Machine-learning estimates, not calculations

compound; functional; remark; work of separation [J/m²]
Pb(111) on YVO4(110) (zircon structure); ML-estimated r2SCAN+rVV10; this method failed a lab check: a work of adhesion's change between two substrates; 0.45